Estimated by a model fitted to DFT

When Fm-3m VN(100) on P6/mmm YbSi2(11-21) is calculated with surrogate r2SCAN+rVV10, the separation work is 1.29 J/m^2.